## Nb2Sn (I4/mmm, no. 139)
ML-DFT (r2SCAN) results
stiffness coefficient c12: 135 GPa

## BiAsS3 (C2/m, no. 12), (100) slab
ML-r2SCAN+rVV10 results
predicted surface band gap: 0.82 eV

## C16H12Br2N4O (Fdd2)
ML-r2SCAN+rVV10 results
energy separation between the two lowest conduction bands: 0.00 eV

## Co48Mg34Lu10B8 glass
ML-DFT (r2SCAN) results
remark: a learned potential made the glass
avg. bond length: 2.787 Å

## AuIr3P (I4mm, no. 107)
ML-DFT (r2SCAN) results
reflectance at 450 nm: 54.6 %

## Mg3HfPt4 (Pmma, no. 51)
ML-DFT (r2SCAN) results
interband ε2 at 1 eV: 43.6

## Mg2Pt4ZnSn (P4/mmm, no. 123)
ML-DFT (r2SCAN) results
reflectance at 650 nm: 58.7 %

## SrMgPb2Cl8 (P2/m, no. 10)
ML-r2SCAN+rVV10 shifted to the HSE06 gap results
Abbe value: 26.2

## ScIrAsAl4 (P4/mmm, no. 123)
ML-DFT (r2SCAN) results
minimum reflectance of the dip: 41.4 %

## Cu4InFe (F-43m, no. 216)
ML-DFT (r2SCAN) results
stiffness coefficient c11: 186 GPa

## TiNbSe (R3m, no. 160)
ML-r2SCAN+rVV10 results
interband ε2 at 1.5 eV: 23.9

## Rb3K3CdCl8 (R-3m)
ML-r2SCAN+rVV10 results
conduction-band effective mass parallel to the ab plane: 0.57 m₀